At the ML-r²SCAN level, Al8 Au8 Cu1 Sc1 (F-43m, #216) shows a plasmonic quality factor −ε1/ε2 at 633 nm of 0.37.
According to ML-r²SCAN shifted to the HSE06 gap, Cl1 In1 Na2 O6 (R3, #146) has a direct absorption onset at α = 1 μm⁻¹ of 4.77 eV.
At the ML-r²SCAN+rVV10 level, As1 Cs2 Na1 (P63/mmc, #194) shows a cohesion energy of 1.92 eV atom⁻¹.
At the ML-r²SCAN level, Cu4 P3 Sr1 (P4/mmm, #123) shows an imaginary part of the dielectric function at 633 nm of 6.8.